Estimates, from a fitted model

Columns: ML-estimated fundamental gap [eV]; ML-estimated electronic dielectric constant; ML-estimated heat of formation [eV/atom]; ML-estimated average atomic volume [Å³]
La₂CoIr₀.₉₅Ti₀.₀₅O₆ [P2₁/c, no. 14] = 0.30 6.6 -2.5 12.4
O₈SbSmV₂ = 1.99 4.29 -2.6 13.1
CoPSe₃ = 1.41 9.2 -0.31 21
RbNaSb2O6 = 3.73 2.94 -1.8 14.9
Cu₀.₉₈Cr₀.₀₂O = 1.51 7.4 -0.8 10.5
HgC [Pbca, no. 61] = 1.76 7.5 0.63 17.9
RbCd(AlO₂)₃ = 4.75 2.80 -2.9 13.6
Zn₇H₃C₂N₅ = 2.89 4.17 -0.15 12.2